At the ML-DFT (r2SCAN) level, WNi4 on Si(110) shows an interface energy of -0.56 J/m².
At the ML-DFT (r2SCAN) level, YC2/diamond (001) shows an interface energy of 3.52 J/m².